Estimates from a network trained on simulations for materials that may not exist.

## CaSc2MgO5 (I4/mcm), Al on Mg's site, in the growth that favours it most
ML-r2SCAN with HSE06 band edges results
remark: further charges may be stable
defect formation energy at mid-gap: -1.42 eV

## Cs2Ni3Te4 (cesium nickel telluride) (P6_3/mmc), substitutional F impurity at the Te site, under the most favorable growth conditions for the defect
ML-r2SCAN+rVV10 with HSE06 band edges results
remark: further charges may be stable
defect formation energy at mid-gap: 1.99 eV

## bismuth oxytelluride (Bi2O2Te) (I4/mmm), S interstitial
an ML model of the study of a defect (r2SCAN, against HSE06's band edges) results
remark: further charges may be stable
E_f(defect) at EF = (EV + EC)/2 for the most favorable chemical potentials: 2.11 eV

## Tl3Pm2ErTe6 (C2/m), Te vacancy, in the growth that favours it most
ML-r2SCAN+rVV10 with HSE06 band edges results
remark: further charges may be stable
defect formation energy at mid-gap: 2.70 eV

## S7Sb2Sr3 (C2/c), Sr-site vacancy, under the most favorable growth conditions for the defect
ML-r2SCAN+rVV10 with HSE06 band edges results
remark: further charges may be stable
defect formation energy at mid-gap: 1.31 eV

## Ba2EuTaO6 (barium europium tantalum oxide) (I4/m), Cu interstitial
an ML model of the study of a defect (r2SCAN, against HSE06's band edges) results
remark: further charges may be stable
E_f(defect) at EF = (EV + EC)/2 for the most favorable chemical potentials: 2.38 eV

## hafnium disulfide (HfS2) (P-3m1), substitutional F impurity at the S site, under the most favorable growth conditions for the defect
ML-r2SCAN+rVV10 with HSE06 band edges results
remark: further charges may be stable
defect formation energy at mid-gap: 0.22 eV

## CaSnSb2 (calcium tin antimonide) (I-42d), interstitial Sb, under the most favorable growth conditions for the defect
ML-r2SCAN+rVV10 with HSE06 band edges results
remark: further charges may be stable
defect formation energy at mid-gap: 1.05 eV